Surrogate-model predictions for real and hypothetical materials (not simulated directly)

Q: What does ML-r2SCAN+rVV10 with HSE06 band edges give for Fd-3m Ge(110) on Cmcm Gd3NbO7(010) (remark: 4f levels left out)?
A: The ΔE_v (Ge relative to Gd3NbO7) is 2.78 eV.

Task: estimate the ML model of a dielectric-dependent hybrid + SOC result for the β-Al0.25In0.5Ga1.25O3/β-AlIn0.25Ga0.75O3 heterojunction (substrate: β-In0.25Ga1.75O3(010)) (remark: this method failed a lab check).
Answer: ΔE_v (β-Al0.25In0.5Ga1.25O3 relative to β-AlIn0.25Ga0.75O3) 0.18 eV

Q: What does ML-r2SCAN+rVV10 with HSE06 band edges give for Bi(0001) deposited on AgCd2GaS4(100) (remark: this method failed a lab check)?
A: The Schottky barrier to the conduction band is 0.64 eV.

Q: What does ML-r2SCAN give for Be2Al (space group P6222) (remark: without LO-TO splitting)?
A: The highest phonon wavenumber at q = 0 (without LO–TO splitting) is 636 1/cm.

Q: What does an ML model of a dielectric-dependent hybrid + SOC give for the K0.5Na0.5NbO3/Ba0.5Ca0.5TiO3 heterojunction (substrate: KTaO3(001)) (remark: this method failed a lab check)?
A: The ΔE_v (K0.5Na0.5NbO3 relative to Ba0.5Ca0.5TiO3) is -0.09 eV.

Task: estimate the ML-r2SCAN result for the (101) face of Zn6GeSb (space group P4/nmm).
Answer: work function φ 4.30 eV

Task: estimate the ML-r2SCAN+rVV10 result for the Au(100)/single-layer ZrS2 contact.
Answer: work per unit area to rigidly separate the interface 0.73 J/m^2

Q: What does ML-r2SCAN give for the (110) face of bcc cobalt?
A: The E_ad of H using r²SCAN is -0.57 eV.

Task: estimate the ML-r2SCAN+rVV10 result for Hg2Sn2RbK3Br12 (space group R-3).
Answer: m_e* 0.44 mₑ

Q: What does ML-r2SCAN+rVV10 give for LiLaSnSe3 (space group Imm2)?
A: The ΔE_f is -1.44 eV per atom.

Task: estimate the ML-r2SCAN result for the (310) face of SrBa3H8 (space group Pm-3m).
Answer: surface formation energy 0.44 J/m^2

Task: estimate the ML-r2SCAN result for AuNa2CsSe2 (space group Pnnm).
Answer: estimated energy gap 2.43 eV